Machine-learning estimates, not calculations

[ML-estimated HSE06] monoclinic HfO2, Al on Hf's site next to Si on O's site: binding energy (positive if they attract) (Al_Hf(-1) + Si_O(-1) → Al_Hf–Si_O(-2)) = 0.94 eV
[ML-predicted HSE06] 4H-SiC [P63mc], Ge_C-F_i complex: complex binding energy for total charge -1 = 0.24 eV
[estimated HSE06] monoclinic Ga2O3, complex of interstitial C and an extra, interstitial O atom: association energy for C_i(+1) + O_i(-2) → C_i–O_i(-1) = 1.66 eV
[ML-predicted HSE06] zinc-blende GaAs [F-43m], first-neighbour pair formed by a single Ti atom replacing Ga and a single Ga atom replacing As: binding energy with pair and constituents neutral = 1.05 eV